Task: estimate the ML-r²SCAN result for Y8CuGa2 (No. 12) (remark: probably metallic, and in good metals electrons carry most of the heat).
Answer: κ_ph,min 0.507 W/m-K

Task: estimate the ML-r²SCAN result for Dy2NiIr (P21/m) (remark: probably metallic, and in good metals electrons carry most of the heat).
Answer: κ_ph,min 0.525 W/m-K

Q: What does ML-r²SCAN give for La12SrAl3 (No. 123) (remark: probably metallic, and in good metals electrons carry most of the heat)?
A: The κ_ph,min is 0.355 W/m-K.

Q: What does ML-r²SCAN give for La4Ni3Pd (No. 25) (remark: probably metallic, and in good metals electrons carry most of the heat)?
A: The κ_ph,min is 0.400 W/m-K.

Q: What does ML-r²SCAN give for SrGa2Si2O8 feldspar?
A: The κ_ph,min is 1.09 W/m-K.

Q: What does ML-r²SCAN+rVV10 give for ZrPo (Fm-3m) (remark: probably metallic, and in good metals electrons carry most of the heat)?
A: The κ_ph,min is 0.434 W/m-K.

Task: estimate the ML-r²SCAN result for Na2LiSi3 (No. 15).
Answer: κ_ph,min 0.85 W/m-K

Q: What does ML-r²SCAN give for Pt3SnBi2 (Cmcm) (remark: probably metallic, and in good metals electrons carry most of the heat)?
A: The κ_ph,min is 0.469 W/m-K.

Task: estimate the ML-r²SCAN+rVV10 result for ZrNb3Ga3Bi3Te10Se4 (No. 166) (remark: probably metallic, and in good metals electrons carry most of the heat).
Answer: κ_ph,min 0.378 W/m-K

Task: estimate the ML-r²SCAN+rVV10 result for Te6H8N4O2 (No. 14).
Answer: κ_ph,min 0.506 W/m-K

Q: What does ML-r²SCAN+U+rVV10 give for BeCl2 (R-3m)?
A: The κ_ph,min is 0.518 W/m-K.

Q: What does ML-r²SCAN give for PdCo4Ga5 (No. 123) (remark: probably metallic, and in good metals electrons carry most of the heat)?
A: The κ_ph,min is 1.14 W/m-K.